## orthorhombic ScOCl in Pca2₁, No. 29, (010) surface, from the bulk band edges
ML-HSE06 hybrid DFT results
E_vac − E_CBM: 3.4 eV